Estimated by a model fitted to DFT

| Formula | Space group | Case | Functional | Result |
|---|---|---|---|---|
| HfO4Zr | Pc, no. 7 | pair made of O-site N and Hf-site Li (N_O–Li_Hf), alloy in an ordered configuration | estimated HSE06 hybrid DFT | binding energy (Li_Hf[-3] + N_O[+1] ⇌ (Li_Hf–N_O)[-2], energy released on pairing) 1.15 eV |
| alpha-quartz O2Si | - | pair made of Si-site Fe and Si-site C (Fe_Si–C_Si) | surrogate HSE06 hybrid DFT | binding energy (neutral pair from neutral constituents, energy released on pairing) 0.69 eV |
| 2H-Se2W | P63/mmc, no. 194 | pair made of Se-site S and Se-site O (S_Se–O_Se) | ML-predicted HSE06 hybrid DFT | binding energy (neutral pair from neutral constituents, energy released on pairing) 0.03 eV |
| α-Al2O3 | - | pair made of a Na interstitial and a Co interstitial (Na_i–Co_i) | ML-HSE06 hybrid DFT | binding energy (Co_i[-1] + Na_i[+1] ⇌ (Co_i–Na_i)[0], energy released on pairing) 1.09 eV |